ML estimates for possibly hypothetical materials (not first-principles results):

MnTeSbO6 [Cm]; ML-r2SCAN; max. atomic-sphere spin moment ms 3.60 μB
PuPdO3 [P1]; ML-r²SCAN shifted to the HSE06 gap; estimated E_onset − Eg 0.088 eV
CaZnSe2 [Pmn21]; ML-r²SCAN+rVV10 and r²SCAN; max. thickness-mode k² 5.95 %
BaLa3Sc3AlGa8 [P3m1]; ML-r2SCAN; reflectivity at 550 nm 57.7 %